Surrogate-model predictions

According to ML-r2SCAN+rVV10, WN(10-12) (P-6m2) deposited on LaSF(001) (P4/nmm) (remark: this method failed a lab check: work of separation) has a work of separation (WoS) of 2 J/m2.
At the ML-r2SCAN+rVV10 level, P63/mmc Co(0001) on Fm-3m CaTe(100) (remark: this method failed a lab check: work of separation) shows a work of separation (WoS) of 1.2 J/m2.
At the ML-r2SCAN+rVV10 level, SrCl2(110) (Fm-3m) deposited on Sr2NBr(10-14) (R-3m) shows a work of separation (WoS) of 0.5 J/m2.
At the ML-r2SCAN+rVV10 level, CuS2(100) (Pa-3) deposited on CoB(210) (Pnma) shows a work of separation (WoS) of 1.5 J/m2.
According to ML-r2SCAN+rVV10, PdTe(0001) (P63/mmc) deposited on CuGaTe2(110) (I-42d) (remark: this method failed a lab check: work of separation) has a work of separation (WoS) of 0.9 J/m2.
According to ML-r2SCAN+rVV10, Os(10-11) (P63/mmc) deposited on KI(110) (Fm-3m) (remark: this method failed a lab check: work of separation) has a work of separation (WoS) of 0.8 J/m2.
At the ML-r2SCAN+rVV10 level, CuAu(001) (P4/mmm) deposited on AgIn5Se8(001) (P-42m) (remark: this method failed a lab check: work of separation) shows a work of separation (WoS) of 1.4 J/m2.
According to ML-r2SCAN+rVV10, MoTe2(001) (P21/m) deposited on Li3N(10-10) (P6/mmm) (remark: this method failed a lab check: work of separation) has a work of separation (WoS) of 0.5 J/m2.